Surrogate-model predictions

* HfO2 in Pca21, Al on Hf's site next to a vacancy of Hf: estimated HSE06 hybrid DFT binding energy (positive if they attract) (Al_Hf(-1) + v_Hf(0) → Al_Hf–v_Hf(-1)) 0.91 eV